ZnMg3Te4 (space group P-4m2), Te-on-Zn antisite defect, at the defect's most favorable μ limit by ML-r2SCAN+rVV10 with HSE06 band edges (remark: further charges may be stable) => E_f(q = +2, EF = E_VBM) 0.5 eV